Surrogate-model predictions

According to ML-estimated r²SCAN+rVV10, NaAlF₄(010) [Cmcm] on top of NdAlO₃(011̄2) [R3̄c] has an ideal work of separation (W_sep) of 1.12 J m-2. According to ML-estimated r²SCAN+rVV10, Fm-3m NdN(100) on I4/mmm Ba2SnO4(001) has an ideal work of separation (W_sep) of 0.76 J m-2. At the ML-estimated r²SCAN+rVV10 level, Nb₆C₅(021) [C2/m] on top of TiB(001) [Pnma] shows an ideal work of separation (W_sep) of 3.97 J m-2. At the ML-estimated r²SCAN+rVV10 level, F-43m LiZnP(110) on Fm-3m SrF2(110) shows an ideal work of separation (W_sep) of 1.03 J m-2. According to ML-estimated r²SCAN+rVV10, SrNbO₃(100) [Pnma] on top of Sc₂Se₃(001) [Fddd] (remark: this method failed a lab check: work of separation) has an ideal work of separation (W_sep) of 1.68 J m-2. At the ML-estimated r²SCAN+rVV10 level, Ni₃N(0001) [P6₃22] on top of ZrPtGe(001) [Pnma] shows an ideal work of separation (W_sep) of 4 J m-2. According to ML-estimated r²SCAN+rVV10, NdGa₂(101̄2) [P6/mmm] on top of Pt₂Si(112) [I4/mmm] has an ideal work of separation (W_sep) of 2.92 J m-2. According to ML-estimated r²SCAN+rVV10, P4/mmm FePt(001) on Fd-3m NdPt2(100) has an ideal work of separation (W_sep) of 4.06 J m-2. According to ML-estimated r²SCAN+rVV10, P63/mmc Zn(0001) on C2/m Nb6C5(11-1) has an ideal work of separation (W_sep) of 2.73 J m-2. At the ML-estimated r²SCAN+rVV10 level, Pm-3m HfRu(100) on P63/mmc MoSe2(0001) (remark: this method failed a lab check: work of separation) shows an ideal work of separation (W_sep) of 1.77 J m-2. At the ML-estimated r²SCAN+rVV10 level, Pnma Co2Si(100) on Fm-3m GdSb(100) shows an ideal work of separation (W_sep) of 2.73 J m-2. At the ML-estimated r²SCAN+rVV10 level, Fm-3m Co(100) on R-3m KPrS2(10-14) (remark: this method failed a lab check: work of separation) shows an ideal work of separation (W_sep) of 1.24 J m-2. According to ML-estimated r²SCAN+rVV10, PdCu₃(111) [Pm3̄m] on top of GeSe(100) [Pnma] (remark: this method failed a lab check: work of separation) has an ideal work of separation (W_sep) of 1.4 J m-2. According to ML-estimated r²SCAN+rVV10, PtS(110) [P4₂/mmc] on top of Ca₄Bi₂O(001) [I4/mmm] has an ideal work of separation (W_sep) of 1.58 J m-2. At the ML-estimated r²SCAN+rVV10 level, Ta(110) on HfSi2(101) (C49 structure) (remark: this method has passed no lab check, and failed one on pairs that react) shows a separation work of 4.06 J m-2. At the ML-estimated r²SCAN+rVV10 level, ZrS(001) [P4/nmm] on top of Cu₃NbS₄(100) [P4̄3m] (remark: this method failed a lab check: work of separation) shows an ideal work of separation (W_sep) of 0.68 J m-2.